Predictions of a model fitted to DFT for possibly hypothetical materials:

With ML-r2SCAN, we obtain for CsNpV$_2$O$_8$ [C2/m, monoclinic] a mean lattice thermal conductivity with one isotope of each element at 300 K by the Boltzmann equation in r2SCAN of 1.36 W/(m K). Calculations on AgSeO₄ [P1̄] with ML-r2SCAN yield a mean lattice thermal conductivity with one isotope of each element at 300 K by the Boltzmann equation in r2SCAN of 2.27 W/(m K). Calculations on RaIn2SiS6 [P63] (at 300 K) with ML-r2SCAN yield an isotopically pure lattice thermal conductivity of 0.82 W/(m K). With ML-r2SCAN+U, we obtain for Li$_4$CrGeO$_6$ [C2, monoclinic] (T = 300 K) an isotopically pure lattice thermal conductivity of 6.7 W/(m K). With ML-r2SCAN+rVV10, we obtain for AgIn$_2$SbTe$_2$ [I$\bar{4}$m2, tetragonal] a mean lattice thermal conductivity with one isotope of each element at 300 K by the Boltzmann equation in r2SCAN of 2.21 W/(m K). Calculations on Sr$_3$Au$_2$Al$_2$S$_5$ [P1, triclinic] (temperature: 300) with ML-r2SCAN yield a mean lattice thermal conductivity with one isotope of each element at 300 K by the Boltzmann equation in r2SCAN of 0.71 W/(m K). Calculations on CsCeTeSe [P-3m1] with ML-r2SCAN yield a mean lattice thermal conductivity with one isotope of each element at 300 K by the Boltzmann equation in r2SCAN of 2.04 W/(m K). Calculations on chalcopyrite BeSnP$_2$ (temperature: 300) with ML-r2SCAN yield a mean lattice thermal conductivity with one isotope of each element at 300 K by the Boltzmann equation in r2SCAN of 41 W/(m K). Calculations on magnesium metavanadate [C2/m, monoclinic] (T = 300 K) with ML-r2SCAN+U yield an isotopically pure lattice thermal conductivity of 5.2 W/(m K). With ML-r2SCAN+rVV10, we obtain for CsLi2AsO4 [I-42m] a mean lattice thermal conductivity with one isotope of each element at 300 K by the Boltzmann equation in r2SCAN of 2.97 W/(m K). Calculations on HgCd₄ZrHfSe₁₁ [No. 60] (for T = 300 K) with ML-r2SCAN+rVV10 yield an isotopically pure lattice thermal conductivity of 0.59 W/(m K). Calculations on Li$_2$AcLaPo$_4$ [Pm, monoclinic] (T = 300 K) with ML-r2SCAN+rVV10 yield an isotopically pure lattice thermal conductivity of 1.49 W/(m K). Calculations on CsFeF$_3$ [Pm$\bar{3}$m, cubic] (T = 300 K) with ML-r2SCAN+U yield an isotopically pure lattice thermal conductivity of 3.22 W/(m K). With ML-r2SCAN+rVV10, we obtain for Bi2MoO4(PtO3)2 [C2/c] (at 300 K) an isotopically pure lattice thermal conductivity of 4.3 W/(m K). Calculations on Sr$_6$GdCr(BO$_3$)$_6$ [R$\bar{3}$, rhombohedral] (T = 300 K) with ML-r2SCAN+U yield an isotopically pure lattice thermal conductivity of 2.12 W/(m K). With ML-r2SCAN, we obtain for YWN3 [P21/m] (at 300 K) an isotopically pure lattice thermal conductivity of 10.6 W/(m K).